| crystal | symmetry | method | predicted band-gap energy [eV] |
|---|---|---|---|
| PtAg2Au | P321, no. 150 | ML-r2SCAN | 0.00 |
| Ta7BeBr8F57 | C2/c | ML-r2SCAN+rVV10 | 2.95 |
| Sc6Zn5Sb | Cmmm, no. 65 | ML-r2SCAN | 0.00 |
| Hf4Ta9V3Ga8 | Pmm2, no. 25 | ML-revTPSS | 0.00 |